{"formula": "Sr2BTiO6", "sg": "P4/mmm", "xc": "ML-r²SCAN+U", "compressional wave velocity [km s⁻¹]": 7.54}
{"formula": "ScZrNi4Au2", "sg": "P-6m2", "xc": "ML-r²SCAN", "compressional wave velocity [km s⁻¹]": 4.70}
{"formula": "Ag3Ca2Cu", "sg": "Cmmm", "xc": "ML-r²SCAN", "compressional wave velocity [km s⁻¹]": 3.63}
{"formula": "CuInWO6", "sg": "P42nm", "xc": "ML-r²SCAN+U", "compressional wave velocity [km s⁻¹]": 6.29}
{"formula": "Pd6Si5", "sg": "Ibam", "xc": "ML-r²SCAN", "compressional wave velocity [km s⁻¹]": 5.54}
{"formula": "Sr2MgPtAl3Ge2", "sg": "Amm2", "xc": "ML-r²SCAN", "compressional wave velocity [km s⁻¹]": 4.81}
{"formula": "Be6V2Co9Rh2Br", "sg": "P-1", "xc": "ML-r²SCAN", "compressional wave velocity [km s⁻¹]": 5.93}
{"formula": "Ti4Ir2PtSn", "sg": "R-3m", "xc": "ML-r²SCAN", "compressional wave velocity [km s⁻¹]": 4.70}
{"formula": "LaYAs2", "sg": "Fm-3m", "xc": "ML-r²SCAN", "compressional wave velocity [km s⁻¹]": 4.97}
{"formula": "La2Hf3FeBN", "sg": "Imm2", "xc": "ML-r²SCAN+rVV10", "compressional wave velocity [km s⁻¹]": 4.18}
{"formula": "K2BaV2(PO4)4", "sg": "P-1", "xc": "ML-r²SCAN+U", "compressional wave velocity [km s⁻¹]": 5.55}
{"formula": "La6In2Te3C8", "sg": "C2/c", "xc": "ML-r²SCAN", "compressional wave velocity [km s⁻¹]": 4.17}